These calculated values have been blurred a little, so none is exact

Lu on Hf's site next to interstitial Li in monoclinic HfO2 (P21/c) was studied in approximate HSE06, where its pair binding energy for (Lu_Hf–Li_i)[+1] from Lu_Hf[0] + Li_i[+1] (energy cost of separating the pair) equals 0.43 eV.
The carbon-nitrogen pair (C_Si–N_i) in 4H-silicon carbide was studied in approximate HSE06 (remark: C_Si–N_i(0) can rearrange into a lower defect; C_Si–N_i(-1) can rearrange into a lower defect; C_Si–N_i can rearrange into a lower defect), where its (0/−1) defect level above the top of the valence band equals 2.13 eV.